A fitted model's guesses for possibly hypothetical materials.

trigonal Al1 Ir1 O6 Y1 in P3̄1c / ML-r2SCAN / ΘD from the first moment of the phonon DOS 766 K
Na2SiTeO6 in P21/c / ML-r2SCAN + spin-orbit coupling / linear spin-splitting coefficient for holes 0.0000 eV Å
cubic Ge1 Hf3 O8 in P4̄3m, neutral missing O atom (v_{O}), in the oxygen-rich limit / ML-r2SCAN / E_f (unrelaxed) 5.6 eV
tetragonal Fe1 Ge3 Ni12 in P4/mmm / ML-r2SCAN / ε″ (interband, 1 eV) 71